Estimates, from a fitted model

Columns: ML-estimated electrical resistivity [microhm-centimetres]; ML-estimated incompressibility [GPa]; ML-estimated ΔH_f [eV/atom]; ML-estimated Young's modulus [GPa]; ML-estimated melting point [kelvin]
LaAg5 is 33.7, 80, -0.17, 67, 1200
PdBiO2 is 37.9, 92, -0.93, 86, 1300
LuInPd2 is 25.0, 118, -0.86, 108, 1800
CrNiN is 131, 209, -0.39, 277, 1600
Nb3Cd3O is 71, 152, -0.59, 177, 1500
EuNi2As4 is 212, 83, -0.60, 96, 1300
NbPdGe is 138, 178, -0.53, 175, 1800
Cu2Sn4O is 49.2, 72, -0.34, 69, 730
La5CuSiRh2 is 222, 60, -0.64, 51, 1100
Ni2Ge is 38.1, 178, -0.31, 135, 1300
CeZn0.35In3.65Pt is 41.8, 81, -0.63, 97, 1300
NdIn4Ge2Au is 57, 69, -0.41, 72, 920
Mo0.48Pt2.52 is 44.3, 276, -0.16, 244, 1800
NaGa9Cr2 is 75, 72, -0.12, 106, 870
tetragonal DyBi2 (space group #129) is 54, 59, -0.68, 63, 1300
TiSn2 is 29.1, 92, -0.34, 138, 1300